Surrogate-model predictions

{"formula": "garnet Y3Al5O12", "case": "interstitial Pd diffusion, charge state +2", "xc": "ML-estimated r2SCAN", "migration barrier [eV]": 0.9}
{"formula": "monoclinic HfO2", "case": "Li_Hf-Sr_Hf complex", "xc": "surrogate HSE06", "complex binding energy ((Li_Hf–Sr_Hf)^3- formed from Li_Hf^- + Sr_Hf^2-, positive means attraction) [eV]": 0.94}